According to ML-r2SCAN+rVV10, Sr7MgIn3AsS6O8 [P-1, triclinic] has an orientation-averaged linear expansion coefficient α(300 K) of 11 ppm/K. At the ML-DFT-r2SCAN level, Mg3Pt4Cu7 [C2/m, monoclinic] shows a bulk modulus of 147 GPa. According to ML-DFT-r2SCAN, amorphous Si68Al26Sc6 oxynitride with 32% N (remark: a learned potential made the glass) has an energy of formation per atom of -2.3 eV per atom. At the ML-r2SCAN+rVV10 level, Na2CdSnBr6 [R3, rhombohedral] shows a predicted Eg of 2.5 eV. According to ML-DFT-r2SCAN, the (0 1 0) face of La2CaSnS6 [P21/c, monoclinic] has an ionization potential (IP) of 5.9 eV. At the ML-DFT-r2SCAN level, Ta2CAs2 [P-3m1, trigonal] shows a heat of formation of -0.5 eV per atom. At the ML-r2SCAN+rVV10 level, a-(SiO2)0.59(CaO)0.15(ZrO2)0.14(ZnO)0.12 (remark: a learned potential made the glass) shows a ΔE_form of -3.0 eV per atom. At the ML-r2SCAN+rVV10 level, SrLaAgS3 [P-1] shows a CBM effective mass of 0.7 m_e.